Estimated by a model fitted to DFT

{"compound": "θ-Al2O3", "system": "complex of Na on the Al site and interstitial Na", "method": "surrogate HSE06", "binding energy (positive if they attract) (between neutral defects) [eV]": 6.38}
{"compound": "zinc-blende GaAs", "system": "arsenic in place of one gallium atom paired with interstitial nickel", "method": "estimated HSE06", "binding energy (positive if they attract) (As_Ga(+2) + Ni_i(0) → As_Ga–Ni_i(+2)) [eV]": 0.16}
{"compound": "silicon", "system": "In replacing a Si atom paired with a Cl atom at an interstitial site", "method": "estimated HSE06", "binding energy for all-neutral constituents [eV]": 1.66}
{"compound": "wurtzite GaN", "system": "In on the Ga sublattice paired with the Sn-on-Ga substitution at nearest-neighbour distance", "method": "estimated HSE06", "fixed-charge binding energy (q = +1) [eV]": -0.02}
{"compound": "monoclinic ZrO2", "system": "substitutional Sr on the Zr site paired with O at an interstitial site at nearest-neighbour distance", "method": "ML-estimated HSE06", "neutral complex dissociation energy [eV]": 1.5}
{"compound": "4H-SiC", "system": "1NN complex of Sb substituting for C with an empty Si lattice site", "method": "estimated HSE06", "equilibrium binding energy at the conduction band's bottom [eV]": 4.65}
{"compound": "HfO2", "space_group": "Pca21", "system": "Mg occupying one Hf site and the Mn_i defect on neighbouring sites", "method": "surrogate HSE06", "binding energy when E_F lies at mid-gap [eV]": 1.43}
{"compound": "bixbyite In2O3", "system": "Fe at a site normally held by In with Li on the In sublattice as its nearest neighbour", "method": "surrogate HSE06", "binding energy (positive if they attract) (Fe_In(0) + Li_In(0) → Fe_In–Li_In(0)) [eV]": 0.45}